The following values are all machine-learning estimates of the named functional's results, rather than calculations or measurements. Some random noise has been added.

Question: For germanium containing an extra Hf atom between lattice sites attached to a cluster of four Si substituted next to a vacancy, what is the incremental binding energy (separate cluster and interstitial minus the combined complex, all neutral) in surrogate HSE06? Answer: 4.12 eV.
The surrogate HSE06 number for the pairing energy (isolated neutral defects minus neutral pair, positive if bound) of one Ta atom in place of a host Si atom directly beside Pt on the Ge sublattice in SiGe is 1.8 eV.
The table lists the surrogate r2SCAN+rVV10 relaxed work of separation (cost per unit area of detaching the film, with the impurity on the more favourable face) for Ni(111)/LaOBr(001) (matlockite structure) with 10.5 atoms of S per square nanometre between film and substrate (remark: this method failed a lab check: a work of adhesion's change between two substrates) as 0.40 J/m2.
This section concerns the PGaV complex in silicon (remark: all defects neutral), whose total vacancy-dopant binding energy in surrogate HSE06 is 3.3 eV.
As for Ir(111) bonded to Ta2O5(110) (B-type pentoxide structure) with O at a coverage of 2/3 ML in between (remark: not checked against measurements), the work of separation after relaxation with surrogate r2SCAN comes out at 0.1 J/m².
In the case of the first-neighbour pair formed by the Cd-on-Ge substitution and the In_Ge substitutional defect in SiGe, ordered as zinc blende (the real alloy is random), the pair stabilization energy (energy saved by combining two neutral defects into a neutral complex) from surrogate HSE06 is about 0.75 eV.
The binding energy (drop in energy from two distant neutral defects to one neutral pair) for a single Ca atom replacing Si next to La occupying one Si site in silicon, according to surrogate HSE06, is 2.5 eV.
Checked the surrogate HSE06 interstitial trapping energy for germanium containing an extra Ru atom between lattice sites attached to a vacancy with one As on neighbouring lattice sites (remark: all defects neutral) and got 4.0 eV.
Our surrogate HSE06 estimate of the binding energy for Sn substituting for Ge with one As atom in place of a host Ge atom as its nearest neighbour in germanium (remark: all defects neutral) is 0.42 eV.
The predicted pair binding strength (energy by which the neutral pair lies below its separate neutral constituents) for interstitial Li and the Li_i defect in adjacent positions in the zinc-blende ZnSe lattice, using surrogate HSE06, is about 0.7 eV.
Property: dopant segregation energy (positive if the dopant prefers the semiconductor interior to every interface site); system: P on a host lattice site at the junction of NbPt2 and SiGe(110) (remark: an idealized interface); surrogate r2SCAN value: about -1.1 eV.
For interstitial Au paired with the W-on-Sn substitution at nearest-neighbour distance in rutile SnO2, surrogate HSE06 gives the pair stabilization energy (energy saved by combining two neutral defects into a neutral complex) as 0.22 eV.
For the binding energy (energy released when two neutral defects form a neutral pair) for a pair of adjacent defects in monolayer WSe2 comprising substitutional Pt on the W site and the Ti-on-W substitution, the surrogate HSE06 value is about 1.4 eV.
The short answer is that the surrogate r2SCAN segregation energy for Te on a host lattice site in the interfacial region of WB/Si(110) (remark: an idealized interface) is -2.8 eV.
We report the surrogate r2SCAN segregation energy for Bi on Ge(111) with an interstitial W atom at the interface (remark: an idealized interface) as -1.17 eV.
The relaxed work of separation (impurity left on the energetically preferred surface) that surrogate r2SCAN+rVV10 assigns to the interface between Al(001) and molybdenum disilicide-type MoSi2(001) containing F at 2.2 atoms per nm² (remark: this method has passed no lab check, and failed one on pairs that react) is about 2.0 J/m².
Surrogate r2SCAN | an extra Al atom between lattice sites at the Ge(001) face beneath a layer of Ca (remark: an idealized interface) | energy of segregation (dopant at the optimal interface site minus dopant in the semiconductor) | -3.8 eV
